Surrogate-model predictions

Q: What does surrogate HSE give for F on O's site next to La on Hf's site in monoclinic HfO2 [P21/c]?
A: The binding energy of the complex for neutral defects (positive means attraction) is 5.35 eV.

Q: What does ML-HSE give for a C-for-Al substitution paired with interstitial Li in θ-Al$_{2}$O$_{3}$?
A: The binding energy of the complex for (C$_\text{Al}$–Li$_\text{i}$)′′ from C$_\text{Al}$′′ + Li$_\text{i}^{×}$ (positive means attraction) is 3.15 eV.